Na9Al2Ag5Se8S2 (space group P-1, No. 2), neutral vacancy on the Se sublattice, under selenium-rich conditions by ML-DFT (r2SCAN) -> formation energy 2.44 eV